Values estimated by a neural network for known or invented materials (not first-principles results)

1L-PtSe<sub>2</sub>/Ti (0001) by ML-r2SCAN+rVV10 with HSE06 band edges (remark: this method failed a lab check) -> n-type Schottky barrier 1.52 eV
RuAl(110) on TiSi-ended Ti5Si3(0001) (Mn5Si3 structure) by ML-r2SCAN+rVV10 (remark: this method failed a lab check) -> interfacial work of separation 3.99 J m⁻²
amorphous La65Mn25Mg10 oxynitride with 32% N by ML-r2SCAN with HSE06's shift (remark: a learned potential made the glass; this method failed a lab check) -> estimated band gap energy by the Tauc method 3.11 eV
ZnCdTe (18.75% Zn)/MgTe interface on CdTe(001) by ML-HSE06+SOC (remark: this method failed a lab check) -> band offset VBM(Zn<sub>0.1875</sub>Cd<sub>0.8125</sub>Te) − VBM(MgTe) 0.70 eV
Ti<sub>4</sub>Ni<sub>3</sub>Pd<sub>2</sub> [Cc] by ML-r2SCAN -> B<sub>0</sub> 171 GPa
hexagonal HfB<sub>2</sub> (10-11) with a C15 YPt<sub>2</sub> (110) overlayer by ML-r2SCAN+rVV10 (remark: this method failed a lab check) -> interfacial work of separation 3.42 J m⁻²
Mg<sub>3</sub>Nb<sub>2</sub>O<sub>8</sub> [P-1] by ML-r2SCANh -> static relative permittivity 11.1
ZnGa<sub>2</sub>SiSb<sub>4</sub> [I-42m], (001) surface plane, from the bulk band edges by ML-r2SCAN -> valence band maximum below the vacuum level 4.50 eV
KSb [P2<sub>1</sub>/c], (10-2) surface plane, from the bulk band edges by ML-r2SCAN+rVV10 -> valence band maximum below the vacuum level 2.84 eV
H<sub>34</sub>C<sub>33</sub>O<sub>7</sub> [F-43m] by ML-r2SCAN+rVV10 -> formation energy per atom -0.19 eV per atom
InSbO<sub>4</sub> [I4<sub>1</sub>md], (110) surface plane, from the bulk band edges by ML-r2SCAN -> valence band maximum below the vacuum level 7.94 eV
NbMoC<sub>2</sub> [I4<sub>1</sub>/amd], (101) surface plane by ML-r2SCAN+rVV10 -> workfunction 3.79 eV
RbNd<sub>2</sub>TaO<sub>6</sub> [R-3m], V<sub>O</sub><sup>0</sup> defect, O-rich conditions by ML-r2SCAN -> formation enthalpy 6.47 eV
Y<sub>2</sub>NpCl<sub>4</sub>F<sub>2</sub> [C2/c] by ML-r2SCAN+rVV10 -> electron band mass 5.1 m₀
Li<sub>2</sub>YPuO<sub>6</sub> [R-3], temperature: 300 by ML-r2SCAN+rVV10 -> isotropic average of the lattice thermal conductivity tensor at room temperature without isotopic disorder (phonon Boltzmann equation, r2SCAN meta-GGA) 4.1 W/m-K
Ba7SrPb4O16 [Cmm2] by ML-HSE06 -> estimated bandgap energy 2.34 eV